ScNaSe<sub>2</sub> (Cm); ML-r²SCAN; hole effective mass: 0.6 m0
β-(Al<sub>x</sub>Ga<sub>1−x</sub>)<sub>2</sub>O<sub>3</sub> (x = 0.375)/β-AlIn<sub>x</sub>Ga<sub>1−x</sub>O<sub>3</sub> (x = 0.5) heterojunction grown on β-Al<sub>0.75</sub>In<sub>0.25</sub>GaO<sub>3</sub>(010); an ML model of a dielectric-dependent hybrid+SOC (remark: this method failed a lab check); VBM of β-Al<sub>0.75</sub>Ga<sub>1.25</sub>O<sub>3</sub> relative to β-AlIn<sub>0.5</sub>Ga<sub>0.5</sub>O<sub>3</sub>: 0.1 eV